Cd10SbP3I8 (Cm) by ML-r²SCAN+rVV10 and r²SCAN → total integrated IR intensity 1849 km/mol
La3Lu3Ga2O12 (Cmc21) by ML-r²SCAN → total integrated IR intensity 15291 km/mol
AcZrBiS5 (P21/c) by ML-r²SCAN → total integrated IR intensity 6109 km/mol
MgZnTe2 (P-4m2) by ML-r²SCAN+rVV10 and r²SCAN → total integrated IR intensity 818 km/mol
RbBaScMoO6 (F-43m) by ML-r²SCAN → total integrated IR intensity 16435 km/mol
AgAlTeS (I212121) by ML-r²SCAN → total integrated IR intensity 1313 km/mol
Ba2Hf3O8 (C2/m) by ML-r²SCAN → total integrated IR intensity 11295 km/mol
HfZr5Al2Co6Sb4 (P21/m) by ML-r²SCAN → total integrated IR intensity 8081 km/mol
Sr3Ca3Fe4O12 (P21) by ML-r²SCAN+U and HSE06 → total integrated IR intensity 16446 km/mol
Ta3P9O28F4 (Cm) by ML-r²SCAN → total integrated IR intensity 39126 km/mol
Pb2Mn2SO9 (P-1) by ML-r²SCAN+U and HSE06 → total integrated IR intensity 12289 km/mol
Ra2Pb4O9F2 (C2/m) by ML-r²SCAN → total integrated IR intensity 10828 km/mol
KPrPdO3 (C2/m) by ML-r²SCAN → total integrated IR intensity 3742 km/mol
TCP (P21/c) by ML-r²SCAN+U and HSE06 → total integrated IR intensity 7982 km/mol
Zn3MnS4 (P3m1) by ML-r²SCAN and HSE06 → total integrated IR intensity 2077 km/mol
Mn2Bi21Sb3O40 (Cm) by ML-r²SCAN+U and HSE06 → total integrated IR intensity 33783 km/mol
Mg(AlF4)2 (C2/m) by ML-r²SCAN+rVV10 and r²SCAN → total integrated IR intensity 3495 km/mol
RbSr(NH2)3 (Cc) by ML-r²SCAN → total integrated IR intensity 2285 km/mol
MgRuO3 (P6322) by ML-PBEsol+U → total integrated IR intensity 4489 km/mol
Al6WO12 (R-3) by ML-r²SCAN → total integrated IR intensity 21088 km/mol
C2H10F10N2Np2 (C2/c) by ML-r²SCAN+rVV10 and HSE06 → total integrated IR intensity 11491 km/mol
MgHg2Zn2Se5 (I-4m2) by ML-r²SCAN+rVV10 and r²SCAN → total integrated IR intensity 2090 km/mol
AgIrZnSiTe4 (I-4) by ML-r²SCAN+rVV10 and r²SCAN → total integrated IR intensity 1145 km/mol
Na12MgHgSe8 (Pbam) by ML-r²SCAN+rVV10 and r²SCAN → total integrated IR intensity 3001 km/mol